Surrogate-model predictions for possibly hypothetical materials (not simulated directly)

LaZr2Si (P42/n) was studied in ML-DFT-r2SCAN, where its atomic volume equals 24.4 A^3/atom.